Crystal & Theory & γ$_{int}$ [J m-2] \\
\hline
Pd2Ga on Ga2AsP(110) & ML-r2SCAN meta-GGA & 0.89 \\
Nb$_{5}$Si$_{3}$/4H-SiC (000$\bar{1}$) interface & ML-r2SCAN meta-GGA & 2.45 \\
ScPd2Ga on Cd2SeTe(001) & ML-r2SCAN meta-GGA & 0.00 \\
InP$_{3}$/AlGaAs$_{2}$ (001) interface & ML-r2SCAN meta-GGA & 0.74 \\
ScCo/β-Ga$_{2}$O$_{3}$ (100) interface & ML-r2SCAN meta-GGA & -3.31 \\
PdTe/AlN (000$\bar{1}$) interface & ML-r2SCAN meta-GGA & 1.89 \\
VGe$_{2}$/InAlAs$_{2}$ (001) interface & ML-r2SCAN meta-GGA & 1.13 \\
YAs/AlGaSb$_{2}$ (110) interface & ML-r2SCAN meta-GGA & 0.65 \\
Fe/GaP (100) interface & ML-r2SCAN meta-GGA & 3.24 \\
Ti$_{5}$Sn$_{3}$/InGaP$_{2}$ (110) interface & ML-r2SCAN meta-GGA & -0.42 \\
ZrB$_{12}$/AlGaAs$_{2}$ (110) interface & ML-r2SCAN meta-GGA & 1.57 \\
HfRh/AlN (0001) interface & ML-r2SCAN meta-GGA & 1.75 \\
Rh2P on Si(110), with segregated Ba & ML-r2SCAN meta-GGA & -0.03 \\
PtSn4 on ZnO(000-1) & ML-r2SCAN meta-GGA & 0.92 \\
ZrGe/InAs (100) interface & ML-r2SCAN meta-GGA & 0.36 \\
HfGe$_{2}$/GaAs (110) interface & ML-r2SCAN meta-GGA & 0.62 \\
V$_{3}$Pd/CdZnTe$_{2}$ (110) interface & ML-r2SCAN meta-GGA & 1.04 \\
InP$_{3}$/3C-SiC (110) interface & ML-r2SCAN meta-GGA & 1.99 \\
Sc/AlSb (110) interface & ML-r2SCAN meta-GGA & -1.15 \\
ScAs on ZnTe(001) & ML-r2SCAN meta-GGA & 0.49 \\
AuZn/ZnSe (110) interface & ML-r2SCAN meta-GGA & 0.80 \\
YPd$_{3}$/CdSe (10$\bar{1}$0) interface & ML-r2SCAN meta-GGA & 0.08 \\
VZn3 on Ga2AsSb(110) & ML-r2SCAN meta-GGA & 0.87 \\
Au$_{3}$In/AlP (001) interface & ML-r2SCAN meta-GGA & 0.51 \\
Er/6H-SiC (0001) interface & ML-r2SCAN meta-GGA & 0.65 \\
VN on ZnS(001) & ML-r2SCAN meta-GGA & 0.67 \\
TaIr on GaSb(001) & ML-r2SCAN meta-GGA & 1.10 \\
W/ZnS (110) interface & ML-r2SCAN meta-GGA & 1.96 \\
MoIr$_{3}$/ZnO (10$\bar{1}$0) interface & ML-r2SCAN meta-GGA & 2.37 \\
Pd$_{2}$Si/c-BN (001) interface & ML-r2SCAN meta-GGA & 4.70 \\
NiGe on Ga2AsP(001) & ML-r2SCAN meta-GGA & 1.15 \\
Er$_{2}$Pt/SiGe (100) interface & ML-r2SCAN meta-GGA & -0.29 \\